Estimated by a model fitted to DFT

With ML-estimated HSE06, we obtain for interstitial Co in the first coordination shell of a single Li interstitial in monoclinic HfO2 (remark: shallow levels aren't counted) a transition level below conduction band (0/-2) of 0.12 eV.
Calculations on the Co_i-Fe_i complex in Si-I with surrogate HSE06 yield a binding energy (positive if they attract) (between neutral defects) of 0.34 eV.
With estimated HSE06, we obtain for Sn on Al's site next to interstitial H in θ-Al2O3 (remark: shallow levels aren't counted) a charge transition level (+2/0) below the conduction band minimum of 3.29 eV.
With surrogate HSE06, we obtain for the Pt_Ge-F_i complex in germanium a binding energy, neutral complex from neutral partners of 0.73 eV.
With estimated HSE06, we obtain for the nearest-neighbour configuration of Re at a site normally held by Ga and an extra Be atom between lattice sites in wurtzite GaN (remark: shallow levels aren't counted) a charge transition level (+5/+4) below the conduction band minimum of 3.14 eV.
Calculations on the S_C-Zn_Si complex in 3C-SiC (F-43m) with ML-estimated HSE06 (remark: shallow levels aren't counted) yield a ε(+1/0) − E_V of 0.19 eV.
Calculations on P_i, q = -1 in bulk 2H-WSe2 with surrogate HSE06 yield a migration barrier of 1.22 eV.
Calculations on a nearest-neighbor pair of W substituting for Zr and P at an O site in monoclinic ZrO2 with ML-predicted HSE06 yield a pair binding energy at total charge +5 of -0.43 eV.
Calculations on the Sb_C-Be_i complex in diamond with ML-HSE06 (remark: shallow levels aren't counted) yield a +2/+1 ionization level above the VBM of 2.01 eV.
Calculations on Mn on Al's site next to interstitial Cl in wurtzite AlN with ML-HSE06 yield a binding energy for all-neutral constituents of 2.28 eV.
With surrogate HSE06, we obtain for a complex of the Zr_Si substitutional defect and substitutional Nb on the Si site at nearest-neighbour separation in β-Si3N4 an energy gain upon Nb_Si(-1) + Zr_Si(-2) → Nb_Si–Zr_Si(-3) of 0.11 eV.
With estimated HSE06, we obtain for Mo at a La site paired with an O atom at an interstitial site in A-La2O3 (remark: shallow levels aren't counted) a charge transition level (+1/0) below the conduction band minimum of 2.69 eV.
Calculations on the B_Ge-P_O pair in argutite (GeO2) with ML-estimated HSE06 yield a binding energy of the neutral pair of 2.43 eV.
Calculations on a complex of a Cd_Si substitution and a C_i interstitial in α-quartz SiO2 with estimated HSE06 (remark: shallow levels aren't counted) yield a -1/-2 thermodynamic level (from VBM) of 6.11 eV.
With estimated r2SCAN, we obtain for mobile interstitial Cr [0] in SiGe, ordered as zinc blende (the real alloy is random) an activation energy for migration of 0.79 eV.
With ML-predicted HSE06, we obtain for a nearest-neighbor pair of Mn in place of one In atom and Ga on the In site in bixbyite In2O3 a binding energy with pair and constituents neutral of 0.01 eV.
Calculations on mobile interstitial Co, q = 0 in TiO2 (rutile) with surrogate r2SCAN yield a hopping barrier for long-range diffusion of 0.54 eV.
With ML-estimated HSE06, we obtain for Cd at a site normally held by Ga and the F_i defect side by side in β-Ga2O3 (remark: shallow levels aren't counted) a E_C − ε(0/-1) of 2.93 eV.